Estimated by a model fitted to DFT

1. LiPb(11-20) on a Ti2C(110) substrate: surrogate r²SCAN+rVV10 interface separation energy 2.61 J/m^2
2. film of Hf(0001) on LaInO3(010) (orthorhombic perovskite structure): surrogate r²SCAN+rVV10 (remark: this method failed a lab check: a work of adhesion's change between two substrates) work of interfacial separation per unit area 4.41 J/m^2
3. MgAl2C2(10-11) on a CaMoO4(101) substrate: surrogate r²SCAN+rVV10 interface separation energy 1.32 J/m^2
4. HfGe2(021) on a Nb3S4(10-10) substrate: surrogate r²SCAN+rVV10 interface separation energy 1.7 J/m^2
5. RbBr(100) on a MgSb2O6(001) substrate: surrogate r²SCAN+rVV10 interface separation energy 0.82 J/m^2
6. Fm-3m ScSe(100) on I4/mmm Sr3Ti2O7(001): surrogate r²SCAN+rVV10 (remark: this method failed a lab check: work of separation) interface separation energy 1.75 J/m^2
7. PtSi(100) on a WTe2(001) substrate: surrogate r²SCAN+rVV10 interface separation energy 0.75 J/m^2
8. YPt2(110) on a Zn2V2O7(021) substrate: surrogate r²SCAN+rVV10 (remark: this method failed a lab check: work of separation) interface separation energy 2.11 J/m^2
9. cubic La(100) on a Hf3Te2(001) substrate: surrogate r²SCAN+rVV10 interface separation energy 1.53 J/m^2
10. Pnma GeS(100) on Pnma Cs2S(001): surrogate r²SCAN+rVV10 interface separation energy 0.49 J/m^2
11. LaCd(100) on a Ni3Sn4(100) substrate: surrogate r²SCAN+rVV10 interface separation energy 2.82 J/m^2
12. TiC(100) on an OsSi(100) substrate: surrogate r²SCAN+rVV10 (remark: this method failed a lab check: work of separation) interface separation energy 3.23 J/m^2
13. P63/mcm Ti5Si3(0001) on R-3m Y2C(0001): surrogate r²SCAN+rVV10 interface separation energy 2.66 J/m^2
14. Ru(0001) on W5Si3(101) (W5Si3 structure): surrogate r²SCAN+rVV10 (remark: this method has passed no lab check, and failed one on pairs that react) work of interfacial separation per unit area 5.37 J/m^2
15. Os(10-10) on a Ti3B4(001) substrate: surrogate r²SCAN+rVV10 interface separation energy 4.77 J/m^2
16. P63/mmc SrCuAs(0001) on Fm-3m MgO(100): surrogate r²SCAN+rVV10 interface separation energy 0.36 J/m^2
17. Ir(111) on a ZrTe5(010) substrate: surrogate r²SCAN+rVV10 interface separation energy 1.2 J/m^2
18. KDyS2(0001) on a PbBrF(001) substrate: surrogate r²SCAN+rVV10 interface separation energy 0.22 J/m^2
19. BaNb4O6(001) on a CaO2(001) substrate: surrogate r²SCAN+rVV10 (remark: this method failed a lab check: work of separation) interface separation energy 1.6 J/m^2
20. Ba3SnO(100) on a ScGe2(010) substrate: surrogate r²SCAN+rVV10 interface separation energy 1.86 J/m^2
21. Zr5Al3C(10-10) on a TiNiSn(110) substrate: surrogate r²SCAN+rVV10 (remark: this method failed a lab check: work of separation) interface separation energy 3.11 J/m^2
22. I4/mcm Mo5Si3(101) on F-43m GaSb(110): surrogate r²SCAN+rVV10 (remark: this method failed a lab check: work of separation) interface separation energy 2.17 J/m^2
23. P63/mmc Ti2GaC(0001) on P63/mmc Nb2AlC(0001): surrogate r²SCAN+rVV10 interface separation energy 5.28 J/m^2
24. Al(100) on a ScPO4(110) substrate: surrogate r²SCAN+rVV10 (remark: this method failed a lab check: work of separation) interface separation energy 0.55 J/m^2